Compound	Space group	Functional	Debye temperature (ΘD) [K]
Pd2Rh3Nb	P6/mmm, no. 191	ML-r2SCAN	404
Ir23Zr6	Fm-3m, no. 225	ML-r2SCAN	386
TiNaKS3	P213, no. 198	ML-r2SCAN+rVV10	265
PdV27C6N3	Pmm2, no. 25	ML-r2SCAN	645
O28H26Li2N6S4	P-1, no. 2	ML-r2SCAN+rVV10	397
Ni2LaY3	C2/m, no. 12	ML-r2SCAN+rVV10	209
Al2Sc3Po4	R-3m, no. 166	ML-r2SCAN	187
CuFe2V2O10H2	P-1, no. 2	ML-r2SCAN+U	494
CuRh2Y2	Immm, no. 71	ML-r2SCAN	254
Sr3AsO6	P1, no. 1	ML-r2SCAN	365
Pd4Cu5Ga8Sr	P6/mmm, no. 191	ML-r2SCAN	320
RbBrCl6	R-3m, no. 166	ML-r2SCAN	171
Sc6Mo5P4Pd45	F-43m, no. 216	ML-r2SCAN	318
Ni2NbY	P-3m1, no. 164	ML-r2SCAN	318
AlYSr2S5	Cmc21, no. 36	ML-r2SCAN	322
C11H10Cl2N4ONi	Cm	ML-r2SCAN+rVV10	303